ML-r²SCAN+rVV10 with HSE06 band edges predicts that trigonal Ge₂As₂Te₅(0001) grown on rhombohedral LiRhO₂(0001) has a VBM of the film relative to the substrate of 0.66 eV. ML-r²SCAN+rVV10 with HSE06 band edges gives trigonal SrGeTeO₆(11-20) grown on cubic CdSe(100) a VBM of the film relative to the substrate of -2.70 eV. ML-r²SCAN+rVV10 with HSE06 band edges predicts that Fd-3m Si(100) on Pm-3m ScF3(110) has a VBM of the film relative to the substrate of 6.36 eV. ML-r²SCAN+rVV10 with HSE06 band edges predicts that half-Heusler NbFeSb(100) grown on tetragonal SnO₂(100) has a VBM of the film relative to the substrate of 2.67 eV. ML-r²SCAN+rVV10 with HSE06 band edges predicts that orthorhombic Ta₃N₅(001) grown on hexagonal BeO(0001)B, lattice match 3 has a VBM of the film relative to the substrate of 2.74 eV. ML-r²SCAN+rVV10 with HSE06 band edges gives hexagonal ZnO(11-20) grown on cubic GaSb(110) a VBM of the film relative to the substrate of -2.40 eV. ML-r²SCAN+rVV10 with HSE06 band edges gives cubic NaF(100) grown on rhombohedral Sb₂Te₃(0001) a VBM of the film relative to the substrate of -3.77 eV. ML-r²SCAN+rVV10 with HSE06 band edges gives monoclinic Ag₂ZnSiO₄(010) grown on cubic Si(111), lattice match 3 a VBM of the film relative to the substrate of -1.45 eV. ML-r²SCAN+rVV10 with HSE06 band edges predicts that rhombohedral YI₃(0001) grown on cubic GaAs(100) has a VBM of the film relative to the substrate of -2.44 eV. ML-r²SCAN+rVV10 with HSE06 band edges gives rock-salt LiI(110) grown on hexagonal BaAgSb(11-20), lattice match 3 a VBM of the film relative to the substrate of -2.94 eV. ML-r²SCAN+rVV10 with HSE06 band edges predicts that cubic HfO₂(110) grown on orthorhombic La₄O₄Se₃(100) has a VBM of the film relative to the substrate of -1.59 eV. ML-r²SCAN+rVV10 with HSE06 band edges gives cubic SrCl₂(111) grown on cubic Si(100), lattice match 2 a VBM of the film relative to the substrate of -3.63 eV.